Provenance: each value below was estimated by a machine-learned model emulating the named method, and none was calculated or measured. Some random noise has been added.

As for the Zn(Ga)–Li(i) complex in zinc-blende GaAs, the E_bind for neutral pair from neutral constituents (positive if bound) with ML-HSE06 comes out at 1.8 eV.
If you need the segregation energy (energy change on moving the dopant from inside the semiconductor to its most stable interface site) for the Sc_i defect at the interface that SiGe(001) forms with Ni3Si (remark: an idealized interface), ML-r²SCAN gives about -2.70 eV.
The work of separation (relaxed, with the impurity staying on whichever surface gives the lower energy) for the Pt(001)/Hf-terminated SrHfO3(010) (orthorhombic perovskite type) junction incorporating 10.5 atoms of O per square nanometre (remark: this method failed a lab check: a work of adhesion's change between two substrates), according to ML-r²SCAN+rVV10, is 1.35 J/m².
For the interface segregation energy of C49-TiSi2 on Ge(110) with the C-on-Ge substitution at the interface (remark: an idealized interface), ML-r²SCAN yields -1.5 eV.
The ML-r²SCAN functional places the segregation energy (negative when the best interface site is more stable than a site inside the semiconductor) for an interstitial N atom placed at the ErS (relaxed from COD 1527342)-on-Si(111) interface (remark: an idealized interface) at about -1.8 eV.
The ML-r²SCAN+rVV10 functional places the work of adhesion (energy per area to part the interface into relaxed surfaces, leaving the impurity where the energy is lower) for NiAl(110)/LaScO3(100) (orthorhombic perovskite type) with 8.7 atoms of Ti per square nanometre between film and substrate (remark: this method failed a lab check: a work of adhesion's change between two substrates) at 2.1 J/m².
For an In(Al)-Cr(i) pair in rhombohedral AlLaO3, we find the ML-HSE06 binding energy Eb for neutral pair from neutral constituents (positive = bound) to be 0.80 eV.
The ML-r²SCAN value of the work of separation for NiGe(210) (MnP type) coated with Fe(110), with 5.0e14 atoms/cm² of N at the boundary (remark: not checked against measurements) is 2.14 J/m².
[ML-HSE06] The pairing energy (neutral pair from neutral constituents, positive means attraction) for a pair made of the C vacancy and In replacing Si in 4H-carborundum is about 4.1 eV.
Estimated interface segregation energy for substitutional N on the Si site at the buried interface of Sc0.9Hf0.1O1.55-covered Si(001) (remark: an idealized interface; a learned potential made the glass) (ML-r²SCAN): about -2.0 eV.
Property: work of separation (relaxed separated slabs minus the joined interface, per unit area, with the impurity on its preferred side); system: the interface between Pb(001) and TaSi2(11-21) (C40 type) containing F at a coverage of 2/3 ML (remark: not checked against measurements); ML-r²SCAN value: 0.28 J/m².
Within ML-r²SCAN, the relaxed separation energy per unit area for Cu(111) on In2O3(0001) (corundum structure) with Cr at a coverage of 0.46 ML trapped beneath the film (remark: not checked against measurements) comes to 2.1 J/m².
The ML-HSE06 prediction for the total binding energy (neutral cluster relative to all its separate neutral parts, positive if bound) of a vacancy with one Ga and one In on neighbouring lattice sites in diamond cubic silicon is 3.30 eV.
Next is the Pd(111)/ZnO(11-20) (wurtzite type) interface after the addition of Zr impurities at 1.0e15 cm⁻² (remark: not checked against measurements), where ML-r²SCAN puts the interfacial work of separation (both surfaces relaxed, impurity retained by the one that binds it more strongly) at 3.34 J/m².
The value we adopt for the ML-r²SCAN segregation energy of the HfSi2 (C49)/SiGe(001) interface with an interstitial Cl atom (remark: an idealized interface) is -4.2 eV.
The ML-HSE06 value of the Eb (positive = bound) for neutral defects for Au on La's site next to interstitial Co in rhombohedral LaAlO3 (R-3c) is 4.8 eV.
The relaxed work of adhesion for Bi(0001) bonded to Sc-terminated ScB2(0001) (aluminium diboride type) with 1.14 ML of C in between (remark: not checked against measurements), according to ML-r²SCAN, is 0.95 J/m².
